Estimated by a model fitted to DFT

α-Al$_{2}$O$_{3}$ (space group #167), B$_\text{Al}$-Mg$_\text{Al}$ by estimated HSE06 -> binding energy (positive if they attract) (B_Al(0) + Mg_Al(-1) → B_Al–Mg_Al(-1)) 0.21 eV
4H-SiC, Ba$_\text{C}$-V$_\text{C}$ by ML-predicted HSE06 -> binding energy (positive if they attract) (Ba_C(-1) + v_C(0) → Ba_C–v_C(-1)) 3.62 eV
m-HfO$_{2}$, F$_\text{O}$-Li$_\text{i}$ by ML-predicted HSE06 -> binding energy (positive if they attract) (Fermi level at the host's own trapped hole's level) -0.19 eV
AlN, Ga$_\text{Al}$-Fe$_\text{i}$ by ML-estimated HSE06 -> binding energy (positive if they attract) (between neutral defects) 0.11 eV
Si, Pd$_\text{Si}$-Sn$_\text{Si}$ by ML-predicted HSE06 -> binding energy (positive if they attract) (between neutral defects) 0.24 eV
zinc-blende GaAs (space group F-43m), Zr on Ga's site next to interstitial C by ML-estimated HSE06 -> binding energy (positive if they attract) (Zr_Ga(+1) + C_i(-1) → Zr_Ga–C_i(0)) 0.79 eV
hexagonal BN, C$_\text{N}$-Na$_\text{B}$ by ML-predicted HSE06 -> binding energy (positive if they attract) (between neutral defects) 1.48 eV
2H-WS$_{2}$, Cl$_\text{S}$-V$_\text{W}$ by ML-estimated HSE06 -> binding energy (positive if they attract) (between neutral defects) 2.65 eV
monoclinic ZrO$_{2}$ (space group #14), Y$_\text{Zr}$-Na$_\text{i}$ by estimated HSE06 -> binding energy (positive if they attract) (Y_Zr(-1) + Na_i(+1) → Y_Zr–Na_i(0)) 0.3 eV
ZnSe, Al$_\text{Zn}$-C$_\text{Se}$ by ML-predicted HSE06 -> binding energy (positive if they attract) (Al_Zn(+1) + C_Se(-1) → Al_Zn–C_Se(0)) 0.86 eV
hexagonal La2O3 (space group P-3m1), Na on La's site next to S on O's site by ML-predicted HSE06 (remark: shallow levels aren't counted) -> transition level below conduction band (+6/+4) 4.46 eV
monoclinic ZnGaInO$_{4}$ (space group #10), Ca$_\text{Zn}$-Y$_\text{In}$, alloy in an ordered configuration by ML-estimated HSE06 (remark: shallow levels aren't counted) -> transition level above valence band (+1/0) 0.11 eV
rutile TiO$_{2}$ (space group #136), fluorine diffusing interstitially, q=-1 by ML-predicted r²SCAN -> migration barrier 0.6 eV
ZnO, carbon diffusing interstitially, q=-2 by ML-HSE06 -> migration barrier 1.58 eV
β-Si$_{3}$N$_{4}$, defect pair of a silicon-site vacancy and a vanadium interstitial defect by surrogate HSE06 -> binding energy (positive if they attract) (Fermi level at mid-gap) 5.4 eV
cubic Y$_{2}$O$_{3}$ (space group #206), Ge$_\text{Y}$-N$_\text{i}$ by ML-predicted HSE06 -> binding energy (positive if they attract) (Ge_Y(-1) + N_i(-1) → Ge_Y–N_i(-2)) 0.96 eV